melt-quenched amorphous 64.9SiO<sub>2</sub>–17.6Li<sub>2</sub>O–17.6P<sub>2</sub>O<sub>5</sub> (mol%) was studied in ML-r2SCAN+rVV10 (remark: a learned potential made the glass), where its mass density ρ<sub>m</sub> equals 2.34 g/cm^3. melt-quenched amorphous Si<sub>0.64</sub>Zr<sub>0.29</sub>Ca<sub>0.07</sub>O<sub>1.264</sub>N<sub>0.444</sub> was studied in ML-r2SCAN+rVV10 (remark: a learned potential made the glass), where its mass density ρ<sub>m</sub> equals 3.46 g/cm^3. Within ML-r2SCAN+rVV10, amorphous Si74Ba23Sr3 oxynitride with 35% N (remark: a learned potential made the glass) is found to have a mass density ρ<sub>m</sub> of 3.54 g/cm^3. Within ML-r2SCAN+rVV10, melt-quenched amorphous 80.9SiO<sub>2</sub>–6.4Ta<sub>2</sub>O<sub>5</sub>–12.8CaO (mol%) (remark: a learned potential made the glass) is found to have a mass density ρ<sub>m</sub> of 3.04 g/cm^3. Within ML-r2SCAN+rVV10, melt-quenched amorphous Si<sub>0.72</sub>Al<sub>0.17</sub>La<sub>0.11</sub>O<sub>0.969</sub>N<sub>0.594</sub> (remark: a learned potential made the glass) is found to have a mass density ρ<sub>m</sub> of 3.29 g/cm^3. melt-quenched amorphous Al<sub>0.52</sub>Ba<sub>0.29</sub>Si<sub>0.19</sub>O<sub>1.073</sub>N<sub>0.252</sub> was studied in ML-r2SCAN+rVV10 (remark: a learned potential made the glass), where its mass density ρ<sub>m</sub> equals 3.86 g/cm^3. melt-quenched amorphous 73.2B<sub>2</sub>O<sub>3</sub>–21.4GeO<sub>2</sub>–5.4Ga<sub>2</sub>O<sub>3</sub> (mol%) was studied in ML-r2SCAN+rVV10 (remark: a learned potential made the glass), where its mass density ρ<sub>m</sub> equals 2.28 g/cm^3. melt-quenched amorphous Si<sub>0.71</sub>P<sub>0.29</sub>O<sub>1.641</sub>N<sub>0.336</sub> was studied in ML-r2SCAN+rVV10 (remark: a learned potential made the glass), where its mass density ρ<sub>m</sub> equals 2.44 g/cm^3. Within ML-r2SCAN+rVV10, amorphous Zr79Sr21 oxide (remark: a learned potential made the glass) is found to have a mass density ρ<sub>m</sub> of 5.19 g/cm^3. Within ML-r2SCAN+rVV10, amorphous Ba38Si31Ti22P9 oxide (remark: a learned potential made the glass) is found to have a mass density ρ<sub>m</sub> of 4.02 g/cm^3. amorphous Ni60B27P13 oxide was studied in ML-r2SCAN+rVV10 (remark: a learned potential made the glass), where its mass density ρ<sub>m</sub> equals 3.89 g/cm^3. Within ML-r2SCAN+rVV10, amorphous Hf57Al34Sr9 oxide (remark: a learned potential made the glass) is found to have a mass density ρ<sub>m</sub> of 7.23 g/cm^3.